# Values estimated by a neural network

Calculations on triclinic Sn<sub>9</sub>Se<sub>17</sub> (P-1, #2) with ML-hybrid DFT (HSE06) yield a high-frequency relative permittivity of 8.9.
With an ML model of the study of a defect (r²SCAN, against HSE06's band edges), we obtain for Al on Ti's site in TiSnO4 (Cmmm) (remark: further charges may be stable) a formation energy of the defect with the Fermi level at mid-gap, under growth conditions that favour it of 0.57 eV.
With ML-r²SCAN+rVV10, we obtain for a film of hexagonal titanium aluminum carbide 312 (0001) on cubic calcium pyrotantalate (110) (remark: this method failed a lab check) an interface separation energy of 1.85 J/m2.
With ML-r²SCAN with HSE06's shift, we obtain for amorphous Co77B23 oxide (remark: a learned potential made the glass; this method failed a lab check) a predicted optical band gap E<sub>g</sub> from the Tauc plot of 3.80 eV.
Calculations on orthorhombic Cu<sub>3</sub>PSe<sub>3</sub>Te (Pmn2<sub>1</sub>, #31) with ML-HSEsol yield a predicted band gap of 0.93 eV.
Calculations on La and Sb on each other's sites in La3SbSe6 (C2/c) (charge: 0) with ML-r²SCAN+rVV10 yield a defect formation energy E<sub>form</sub> of a closely spaced antisite pair of 0.01 eV.
Calculations on the (10-10) face of trigonal Zr<sub>4</sub>Hg<sub>2</sub>C<sub>3</sub> (P-3m1, #164) with ML-DFT (r2SCAN) yield a work function of 3.52 eV.
Calculations on tetragonal Al<sub>4</sub>ZrNi<sub>5</sub> (P4/mmm, #123) with ML-DFT (r2SCAN) yield a shear modulus G of 72 GPa.